CsHgPS4 (C222, No. 21) by ML-r2SCAN+rVV10 and r2SCAN => ν of the strongest IR band 535 cm⁻¹
Li2Al3AgSe6 (I4/mmm, No. 139) by ML-r2SCAN meta-GGA => ν of the strongest IR band 273 cm⁻¹
LiV(SeO4)2 (R-3) by ML-r2SCAN+U and HSE06 => ν of the strongest IR band 788 cm⁻¹
K3V3Si7Ge14P6 (C2/c, No. 15) by ML-r2SCAN and HSE06 => ν of the strongest IR band 347 cm⁻¹
hafnium oxysulfide (HfOS) (P4/nmm, No. 129) by ML-r2SCAN meta-GGA => ν of the strongest IR band 375 cm⁻¹
Zn3Ni2As5O15 (P-1, No. 2) by ML-PBEsol+U => ν of the strongest IR band 661 cm⁻¹
HCoS2 (R-3m, No. 166) by ML-r2SCAN meta-GGA => ν of the strongest IR band 1080 cm⁻¹
α-neodymium metaborate by ML-r2SCAN meta-GGA => ν of the strongest IR band 1274 cm⁻¹
Sc3IrO6 (R-3, No. 148) by ML-r2SCAN meta-GGA => ν of the strongest IR band 450 cm⁻¹
NiRe2O8·4H2O (P-1) by ML-r2SCAN+U and HSE06 => ν of the strongest IR band 3294 cm⁻¹
CrAs2O6 (C2/m) by ML-r2SCAN+U and HSE06 => ν of the strongest IR band 536 cm⁻¹
GeCrF6 (P-1) by ML-r2SCAN and HSE06 => ν of the strongest IR band 562 cm⁻¹